# ML estimates for real and hypothetical materials (not calculations)

ML-r²SCAN predicts that monoclinic lithium zinc zirconium oxide Li2ZnZrO4 (Pc) has an effective mass (holes) of 3 m0. ML-r²SCAN gives triclinic rubidium aluminum oxide Rb2Al4O7 (P-1) an effective mass (holes) of 5 m0.